Surrogate-model predictions

| compound | case | method | binding energy (positive if they attract) (B_Si(-1) + Cu_i(+1) → B_Si–Cu_i(0)) [eV] |
|---|---|---|---|
| 4H-SiC | nearest-neighbor pair of a Cu interstitial and a B_Si substitution | ML-HSE06 | 1.47 |